Estimated by a model fitted to DFT

Formula  Space group  System  Functional  Remark  Result
monoclinic HfO2  P21/c  interstitial Cu atom in the first coordination shell of the N_i defect  ML-estimated HSE06  shallow levels aren't counted  position of the 0/-2 level above the VBM 3.47 eV
4H-SiC  -  single Li atom replacing Si as a nearest neighbour of C at a site normally held by Si  surrogate HSE06  shallow levels aren't counted  ε(-1/-2) above the valence band maximum 1.42 eV
β-Ga2O3  -  interstitial N beside a S atom occupying an O site  ML-HSE06  shallow levels aren't counted  ε(0/-1) above the valence band maximum 2.76 eV
sapphire (Al2O3)  -  Na atom at an interstitial site beside a Cu interstitial  surrogate HSE06  shallow levels aren't counted  ε(+4/+3) above the valence band maximum 0.46 eV